* Bi(0001) on CoSi2(110) (fluorite structure): ML-r2SCAN+rVV10 (remark: this method failed a lab check) work of separation 1.10 J/m²
* Zn(0001) on C-ended W2C(110) (ζ-Fe2N structure): ML-r2SCAN+rVV10 (remark: this method failed a lab check) work of separation 1.76 J/m²